A fitted model's guesses for possibly hypothetical materials:

We ran an ML model of a dielectric-dependent hybrid with spin–orbit coupling on the SrSnO3/AgSb0.75Nb0.25O3 heterojunction, strained to NdGaO3 (001) (remark: this method failed a lab check) and found that its E_v(SrSnO3) - E_v(AgNb0.25Sb0.75O3) is -1.24 eV. We ran an ML model of a dielectric-dependent hybrid with spin–orbit coupling on Sr0.5Pb0.5SnO3/K0.5Na0.5TaO3 on SrTiO3(001) (remark: this method failed a lab check) and found that its E_v(Sr0.5Pb0.5SnO3) - E_v(K0.5Na0.5TaO3) is 0.89 eV. When β-Al1.25In0.25Ga0.5O3/β-Al1.25Ga0.75O3 on β-Al0.25Ga1.75O3(010) is calculated with an ML model of a dielectric-dependent hybrid with spin–orbit coupling (remark: this method failed a lab check), the E_v(β-Al1.25In0.25Ga0.5O3) - E_v(β-Al1.25Ga0.75O3) is -0.08 eV. We ran an ML model of a dielectric-dependent hybrid with spin–orbit coupling on the Pb0.5Ba0.5TiO3/K0.5Ag0.5Ta0.5Sb0.5O3 heterojunction, strained to BiScO3 (001) (remark: this method failed a lab check) and found that its E_v(Ba0.5Pb0.5TiO3) - E_v(K0.5Ag0.5Ta0.5Sb0.5O3) is 0.91 eV. We ran an ML model of a dielectric-dependent hybrid with spin–orbit coupling on the β-Ga1.5Al0.5O3/β-In0.5Al0.5GaO3 heterojunction, strained to β-Al0.25In0.5Ga1.25O3 (001) (remark: this method failed a lab check) and found that its E_v(β-Al0.5Ga1.5O3) - E_v(β-Al0.5In0.5GaO3) is -0.08 eV. We ran an ML model of a dielectric-dependent hybrid with spin–orbit coupling on the Sr0.5Ba0.5HfO3/YScO3 heterojunction, strained to KTaO3 (001) (remark: this method failed a lab check) and found that its E_v(Ba0.5Sr0.5HfO3) - E_v(YScO3) is -0.51 eV. We ran an ML model of a dielectric-dependent hybrid with spin–orbit coupling on the YScO3/Sr0.5Pb0.5Zr0.5Ti0.5O3 heterojunction, strained to Sr0.5Pb0.5TiO3 (001) (remark: this method failed a lab check) and found that its E_v(YScO3) - E_v(Sr0.5Pb0.5Zr0.5Ti0.5O3) is -0.88 eV. When the BaTiO3/CaZrO3 heterojunction, strained to BaTiO3 (001) is calculated with an ML model of a dielectric-dependent hybrid with spin–orbit coupling (remark: this method failed a lab check), the E_v(BaTiO3) - E_v(CaZrO3) is 0.79 eV. When the BaTi0.5Sn0.5O3/SrZrO3 heterojunction, strained to La0.5Bi0.5Al0.5Sc0.5O3 (001) is calculated with an ML model of a dielectric-dependent hybrid with spin–orbit coupling (remark: this method failed a lab check), the E_v(BaSn0.5Ti0.5O3) - E_v(SrZrO3) is 0.08 eV. When Sr0.5Pb0.5SnO3/LaYO3 on SrHfO3(001) is calculated with an ML model of a dielectric-dependent hybrid with spin–orbit coupling (remark: this method failed a lab check), the E_v(Sr0.5Pb0.5SnO3) - E_v(LaYO3) is 0.40 eV. We ran an ML model of a dielectric-dependent hybrid with spin–orbit coupling on the NaNb0.5Ta0.5O3/KNbO3 heterojunction, strained to BaSnO3 (001) (remark: this method failed a lab check) and found that its E_v(NaTa0.5Nb0.5O3) - E_v(KNbO3) is -0.04 eV. When the CaSnO3/Ba0.5Pb0.5Hf0.75Sn0.25O3 heterojunction, strained to AgNbO3 (001) is calculated with an ML model of a dielectric-dependent hybrid with spin–orbit coupling (remark: this method failed a lab check), the E_v(CaSnO3) - E_v(Ba0.5Pb0.5Hf0.75Sn0.25O3) is -1.19 eV. When the β-Al0.75In0.5Ga0.75O3/β-AlGaO3 heterojunction, strained to β-Ga2O3 (010) is calculated with an ML model of a dielectric-dependent hybrid with spin–orbit coupling (remark: this method failed a lab check), the E_v(β-Al0.75In0.5Ga0.75O3) - E_v(β-AlGaO3) is 0.05 eV. When Y0.5Bi0.5ScO3/K0.5Ag0.5SbO3 on Y0.5Bi0.5ScO3(001) is calculated with an ML model of a dielectric-dependent hybrid with spin–orbit coupling (remark: this method failed a lab check), the E_v(Y0.5Bi0.5ScO3) - E_v(K0.5Ag0.5SbO3) is 0.42 eV. When the β-Ga1.25Al0.75O3/β-Al1.25In0.5Ga0.25O3 heterojunction, strained to β-Al0.75Ga1.25O3 (−201) is calculated with an ML model of a dielectric-dependent hybrid with spin–orbit coupling (remark: this method failed a lab check), the E_v(β-Al0.75Ga1.25O3) - E_v(β-Al1.25In0.5Ga0.25O3) is -0.31 eV. When the BiGaO3/SrZrO3 heterojunction, strained to KTaO3 (001) is calculated with an ML model of a dielectric-dependent hybrid with spin–orbit coupling (remark: this method failed a lab check), the E_v(BiGaO3) - E_v(SrZrO3) is 1.30 eV. We ran an ML model of a dielectric-dependent hybrid with spin–orbit coupling on PbHfO3/SrSnO3 on BaZr0.75Sn0.25O3(001) (remark: this method failed a lab check) and found that its E_v(PbHfO3) - E_v(SrSnO3) is 1.21 eV. We ran an ML model of a dielectric-dependent hybrid with spin–orbit coupling on the KNbO3/PbZrO3 heterojunction, strained to NdScO3 (001) (remark: this method failed a lab check) and found that its E_v(KNbO3) - E_v(PbZrO3) is -0.72 eV. We ran an ML model of a dielectric-dependent hybrid with spin–orbit coupling on the La0.5Y0.5Al0.75Sc0.25O3/CaTi0.75Sn0.25O3 heterojunction, strained to SrSnO3 (001) (remark: this method failed a lab check) and found that its E_v(La0.5Y0.5Al0.75Sc0.25O3) - E_v(CaSn0.25Ti0.75O3) is 0.02 eV. When the PbSnO3/LaSc0.75Ga0.25O3 heterojunction, strained to CaZrO3 (001) is calculated with an ML model of a dielectric-dependent hybrid with spin–orbit coupling (remark: this method failed a lab check), the E_v(PbSnO3) - E_v(LaGa0.25Sc0.75O3) is 0.55 eV. We ran an ML model of a dielectric-dependent hybrid with spin–orbit coupling on the β-In0.5Al0.5GaO3/β-Ga0.5Al1.5O3 heterojunction, strained to β-Ga2O3 (001) (remark: this method failed a lab check) and found that its E_v(β-Al0.5In0.5GaO3) - E_v(β-Al1.5Ga0.5O3) is 0.52 eV. When the PbGe0.25Hf0.75O3/SrSnO3 heterojunction, strained to K0.5Ag0.5TaO3 (001) is calculated with an ML model of a dielectric-dependent hybrid with spin–orbit coupling (remark: this method failed a lab check), the E_v(PbHf0.75Ge0.25O3) - E_v(SrSnO3) is 1.46 eV. When the PbHfO3/BiInO3 heterojunction, strained to SrTiO3 (001) is calculated with an ML model of a dielectric-dependent hybrid with spin–orbit coupling (remark: this method failed a lab check), the E_v(PbHfO3) - E_v(BiInO3) is 0.03 eV. When the β-Ga1.25Al0.75O3/β-AlGa0.5In0.5O3 heterojunction, strained to β-Ga2O3 (−201) is calculated with an ML model of a dielectric-dependent hybrid with spin–orbit coupling (remark: this method failed a lab check), the E_v(β-Al0.75Ga1.25O3) - E_v(β-AlIn0.5Ga0.5O3) is -0.35 eV. When the KNb0.5Ta0.5O3/SrHf0.25Zr0.75O3 heterojunction, strained to BaSnO3 (001) is calculated with an ML model of a dielectric-dependent hybrid with spin–orbit coupling (remark: this method failed a lab check), the E_v(KTa0.5Nb0.5O3) - E_v(SrZr0.75Hf0.25O3) is 0.62 eV. When the β-Al0.5In0.25Ga1.25O3/β-AlGaO3 heterojunction, strained to β-Al0.75In0.25GaO3 (−201) is calculated with an ML model of a dielectric-dependent hybrid with spin–orbit coupling (remark: this method failed a lab check), the E_v(β-Al0.5In0.25Ga1.25O3) - E_v(β-AlGaO3) is 0.34 eV. When the β-In0.5Al1.5O3/β-Al1.25In0.25Ga0.5O3 heterojunction, strained to β-AlIn0.25Ga0.75O3 (−201) is calculated with an ML model of a dielectric-dependent hybrid with spin–orbit coupling (remark: this method failed a lab check), the E_v(β-Al1.5In0.5O3) - E_v(β-Al1.25In0.25Ga0.5O3) is 0.09 eV. When the Ba0.5Sr0.5Sn0.5Ti0.5O3/CaSn0.25Hf0.75O3 heterojunction, strained to BiScO3 (001) is calculated with an ML model of a dielectric-dependent hybrid with spin–orbit coupling (remark: this method failed a lab check), the E_v(Ba0.5Sr0.5Sn0.5Ti0.5O3) - E_v(CaHf0.75Sn0.25O3) is 0.27 eV. We ran an ML model of a dielectric-dependent hybrid with spin–orbit coupling on the LaGaO3/LaScO3 heterojunction, strained to LaInO3 (001) (remark: this method failed a lab check) and found that its E_v(LaGaO3) - E_v(LaScO3) is 0.09 eV. When the SrZrO3/BaSnO3 heterojunction, strained to BaSn0.5Ti0.5O3 (001) is calculated with an ML model of a dielectric-dependent hybrid with spin–orbit coupling (remark: this method failed a lab check), the E_v(SrZrO3) - E_v(BaSnO3) is 0.11 eV. We ran an ML model of a dielectric-dependent hybrid with spin–orbit coupling on the SrSnO3/KSb0.5Ta0.5O3 heterojunction, strained to PbHfO3 (001) (remark: this method failed a lab check) and found that its E_v(SrSnO3) - E_v(KTa0.5Sb0.5O3) is -0.21 eV. When β-Al1.5In0.25Ga0.25O3/β-AlIn0.25Ga0.75O3 on β-Al0.75Ga1.25O3(010) is calculated with an ML model of a dielectric-dependent hybrid with spin–orbit coupling (remark: this method failed a lab check), the E_v(β-Al1.5In0.25Ga0.25O3) - E_v(β-AlIn0.25Ga0.75O3) is -0.12 eV.